Zr2Ni2GaBi in I-42d was studied in ML-r²SCAN+rVV10 and r²SCAN, where its largest longitudinal e equals 0.12 C/m².